Estimates for ideal, clean interfaces

crystal, theory, remark, interface separation energy [J/m²]
R-3 ZnSnF6(01-12) on R-3c Ga2O3(01-12), estimated r2SCAN+rVV10, -, 1
orthorhombic BaCO3(101) covered by tetragonal Zr3Si(100), estimated r2SCAN+rVV10, this method failed a lab check: work of separation, 1.2
monazite NdPO4(001) covered by β′-NbRu(110), estimated r2SCAN+rVV10, this method failed a lab check: work of separation, 1.6
orthorhombic BaZnOS(110) covered by trigonal Sm2O2S(0001), estimated r2SCAN+rVV10, -, 1.1
MoSi2-type TaNi2(001) covered by bcc Na(100), estimated r2SCAN+rVV10, -, 1.8
Fm-3m K2Te(111) on P4/nmm AgLaOS(001), estimated r2SCAN+rVV10, -, 0.9
bcc V(110) covered by bcc K(110), estimated r2SCAN+rVV10, -, 1
cubic Li2Te(110) covered by monoclinic HgCdO2(100), estimated r2SCAN+rVV10, -, 0.9
orthorhombic BaPd(010) covered by cubic HfW2(110), estimated r2SCAN+rVV10, -, 2.3
I4/mmm Sr4As2O(110) on Fm-3m ZrO2(110), estimated r2SCAN+rVV10, -, 0.8
antiperovskite Ti3InN(111) covered by bcc W(111), estimated r2SCAN+rVV10, -, 4.2
monoclinic TiO(20-1) covered by fcc Rh(100), estimated r2SCAN+rVV10, -, 4.2
cubic RbI(110) covered by cubic NaBr(100), estimated r2SCAN+rVV10, -, 0.2
monoclinic TaSb2(10-1) covered by γ′-Cu3Al(100), estimated r2SCAN+rVV10, -, 1.5
thortveitite-type In2Si2O7(010) covered by tetragonal CoSn2(110), estimated r2SCAN+rVV10, this method failed a lab check: work of separation, 1.5
cubic TiN(100) covered by orthorhombic BaAg2(011), estimated r2SCAN+rVV10, -, 0.9